Approximate values from a learned model for real and hypothetical materials:

With ML-r2SCAN+D3, we obtain for a-As$_{29}$Sb$_5$Se$_{66}$ (remark: a learned potential made the glass) a predicted gap without tail states of 1.59 eV. With ML-HSE, we obtain for amorphous 43.5Sc$_2$O$_3$–47.3SiO$_2$–9.2Al$_2$O$_3$ (mol%) (remark: a learned potential made the glass) a predicted gap with tail states of 5.46 eV. With ML-r²SCAN, we obtain for amorphous Si49Sr41Y10 oxynitride with 36% N (remark: a learned potential made the glass) a predicted gap with tail states of 2.93 eV. Calculations on amorphous Si45Al36Ta19 oxide with ML-HSE (remark: a learned potential made the glass) yield a predicted gap with tail states of 5.02 eV. With ML-r²SCAN, we obtain for amorphous 36.4La$_2$O$_3$–60.1SiO$_2$–3.5Ta$_2$O$_5$ (mol%) (remark: a learned potential made the glass) a predicted gap with tail states of 4.44 eV. Calculations on amorphous 36.1Ta$_2$O$_5$–38.1TiO$_2$–25.9SiO$_2$ (mol%) with ML-r²SCAN (remark: a learned potential made the glass) yield a predicted gap with tail states of 3.29 eV. With ML-HSE, we obtain for amorphous Si56Sr44 oxynitride with 34% N (remark: a learned potential made the glass) a predicted gap with tail states of 3.89 eV. Calculations on amorphous Ti42Si34La24 oxide with ML-HSE (remark: a learned potential made the glass) yield a predicted gap with tail states of 4.57 eV. Calculations on amorphous Ga24Ge5S71 with ML-r2SCAN+D3 (remark: a learned potential made the glass) yield a predicted gap without tail states of 1.86 eV. Calculations on amorphous Sr44Si32Sc24 oxide with ML-HSE (remark: a learned potential made the glass) yield a predicted gap with tail states of 5.22 eV. With ML-HSE, we obtain for amorphous Al71Sr15Si8Pt6 oxide (remark: a learned potential made the glass) a predicted gap with tail states of 4.92 eV. With ML-r²SCAN, we obtain for amorphous 74.2SiO$_2$–22.7SrO–3.1La$_2$O$_3$ (mol%) (remark: a learned potential made the glass) a predicted gap with tail states of 4.39 eV. Calculations on amorphous Si74Sr18Ta8 oxynitride with 19% N with ML-HSE (remark: a learned potential made the glass) yield a predicted gap with tail states of 4.18 eV. With ML-HSE, we obtain for amorphous Ge18Ga5Te57Se20 (remark: a learned potential made the glass) a predicted gap without tail states of 1.44 eV. With ML-HSE, we obtain for amorphous 80MgO–14TiO$_2$–6SiO$_2$ (mol%) (remark: a learned potential made the glass) a predicted gap with tail states of 4.54 eV. With ML-r2SCAN+D3, we obtain for amorphous Si38S62 (remark: a learned potential made the glass) a predicted gap without tail states of 2.93 eV. Calculations on amorphous 71SiO$_2$–20Sc$_2$O$_3$–9Ta$_2$O$_5$ (mol%) with ML-r²SCAN (remark: a learned potential made the glass) yield a predicted gap with tail states of 4.11 eV. Calculations on a-Sb$_{60}$Si$_{12}$S$_{28}$ with ML-HSE (remark: a learned potential made the glass) yield a predicted gap without tail states of 1.51 eV. Calculations on amorphous Si96Ta4 oxynitride with 21% N with ML-HSE (remark: a learned potential made the glass) yield a predicted gap with tail states of 4.08 eV. With ML-r²SCAN, we obtain for amorphous Si70Al30 oxynitride with 5% N (remark: a learned potential made the glass) a predicted gap with tail states of 4.30 eV. Calculations on amorphous Si62La21Y17 oxide with ML-r²SCAN (remark: a learned potential made the glass) yield a predicted gap with tail states of 4.59 eV. Calculations on amorphous Mg40Ga33Y27 oxynitride with 40% N with ML-r²SCAN (remark: a learned potential made the glass) yield a predicted gap with tail states of 2.48 eV. Calculations on a-Si$_{0.64}$Sc$_{0.2}$Ta$_{0.16}$O$_{1.032}$N$_{0.632}$ with ML-r²SCAN (remark: a learned potential made the glass) yield a predicted gap with tail states of 2.74 eV. With ML-HSE, we obtain for amorphous 33.1La$_2$O$_3$–59.2SiO$_2$–7.7Sc$_2$O$_3$ (mol%) (remark: a learned potential made the glass) a predicted gap with tail states of 5.66 eV.